## MoIr₂Ge₃ (space group Pmc2₁, no. 26)
ML-r2SCAN results
shear modulus: 85 GPa

## VAsO₅ (space group P1, no. 1)
ML-r2SCAN results
shear modulus: 27.4 GPa

## LuCl3 (space group P63/mmc)
ML-r²SCAN+rVV10 results
shear modulus: 9.4 GPa

## Co₂Ni₄N (space group P3̄m1, no. 164)
ML-r2SCAN results
shear modulus: 81 GPa

## AgZn₃InS₅ (space group P1, no. 1)
ML-r²SCAN+rVV10 results
shear modulus: 25.2 GPa

## Bi₃SrS₃ (space group P2₁/m, no. 11)
ML-r²SCAN+rVV10 results
shear modulus: 14.2 GPa

## BaTi₂Ir₃O₁₁ (space group Pmmm, no. 47)
ML-r2SCAN results
shear modulus: 89 GPa

## SrTa₂H₆ (space group Cc, no. 9)
ML-r2SCAN results
shear modulus: 56 GPa